Predictions of a model fitted to DFT for known or invented materials (not simulated directly)

ML-DFT-r2SCAN predicts that trigonal ThSe₂ (space group P3̄m1, trigonal) has an ε_elec from r2SCAN of 6.3. ML-HSEsol gives tetragonal Tl₂SCl₄ (space group P4/mmm, tetragonal) an optical dielectric constant of 3.7. ML-r²SCAN+rVV10 gives Y4GeSbTe2 (space group P2/m) an estimated bandgap of 0.0 eV. ML-r²SCAN+rVV10 predicts that a-Hf₀.₅₄Si₀.₂₂La₀.₁₉Ti₀.₀₅O₁.₉ (remark: a learned potential made the glass) has a volumetric mass density of 7.0 g/cm³. ML-r²SCAN+rVV10 predicts that the (001) surface of CsPt4Sb3 (space group P4/mmm) has a surface energy γ of 0.4 J/m2. ML-r²SCAN+rVV10 gives monoclinic Au₃LaS₃ (space group P2/c, monoclinic) a formation energy from the elements of -0.9 eV atom⁻¹. ML-r²SCAN+rVV10 with HSE06 band edges predicts that the 1L MoS₂/Pd(110) interface (remark: this method failed a lab check) has an n-type Schottky barrier of 0.9 eV. ML-r²SCAN+D4 gives trigonal SnInTe₃ (space group P3̄1m, trigonal) (temperature: 300) a lattice contribution to the thermal conductivity at 300 K (directional average, single isotope per element, r2SCAN + BTE) of 1.3 W m-1 K-1.